Output of a DFT surrogate for possibly hypothetical materials (not calculations).

[ML-HSE06 + spin-orbit coupling] Ga0.5In0.5P/Zn0.6875Hg0.3125Se interface on a (001) GaAs substrate (remark: this method failed a lab check): conduction band discontinuity ΔE_c (positive if higher in the second layer) = -0.69 eV
[ML-HSE06 + spin-orbit coupling] CdTe0.6875Se0.3125/InSb interface on a (110) InSb substrate (remark: this method failed a lab check): conduction band discontinuity ΔE_c (positive if higher in the second layer) = -0.11 eV